Learned estimates of DFT results for known or invented materials (not first-principles results).

[ML-r²SCAN with HSE06 band edges] luzonite-type Ga0.75In0.25As, arsenic self-interstitial (As_i) (remark: further charges may be stable): acceptor level (0/−1) above Ev = 0.93 eV
[ML-DFT-r2SCAN] a-HfO2 with a crystalline Mo3Ni overlayer (remark: a learned potential made the glass; this method failed a lab check): Φm,eff = 4.06 eV
[ML-r²SCAN+rVV10] Br4Cl2Cs2LiY(101) in I4/mmm: ionization potential (IP) = 6.51 eV
[ML-r²SCAN+U] HfO4Zn2 in P41: enthalpy of formation = -2.56 eV/atom